Within ML-r2SCAN+rVV10, monoclinic C8Li12Ag2N4O6S (space group C2/c, monoclinic) is found to have an electron effective mass of 1.39 m0. Within ML-r2SCAN+rVV10, monoclinic Co2TeH24C24S3N16 (space group P2_1/c, monoclinic) is found to have an electron effective mass of 16.9 m0. orthorhombic ZrSnSe3S (space group Cmc2_1, orthorhombic) was studied in ML-r2SCAN+rVV10, where its electron effective mass equals 0.56 m0. Within ML-r2SCAN+rVV10, rhombohedral K3NaNp3S8 (potassium sodium neptunium sulfide) (space group R-3m, rhombohedral) is found to have an electron effective mass of 7.2 m0. triclinic K3Ac3InBi3S9 (space group P-1, triclinic) was studied in ML-r2SCAN+rVV10, where its electron effective mass equals 0.40 m0. rhombohedral CaYGa3Ge6N12 (space group R-3m, rhombohedral) was studied in ML-DFT-r2SCAN, where its electron effective mass equals 0.30 m0. monoclinic Fr2Lu4Cl7F7 (space group C2/c, monoclinic) was studied in ML-DFT-r2SCAN, where its electron effective mass equals 0.77 m0. Within ML-r2SCAN+rVV10, triclinic Sr2In2O2Se3 (space group P-1, triclinic) is found to have an electron effective mass of 0.260 m0. Within ML-r2SCAN+rVV10, orthorhombic Cs12AmMnSe2Br14 (space group Pnma, orthorhombic) is found to have an electron effective mass of 11.2 m0. Within ML-r2SCAN+U, orthorhombic MgP2O6 (space group Pbcn, orthorhombic) is found to have an electron effective mass of 0.50 m0. Within ML-DFT-r2SCAN, AgCrZrSe4 (space group P2/m) is found to have an electron effective mass of 0.67 m0. monoclinic SrNiI4 (strontium nickel iodide) (space group Cm, monoclinic) was studied in ML-r2SCAN+U, where its electron effective mass equals 4.7 m0.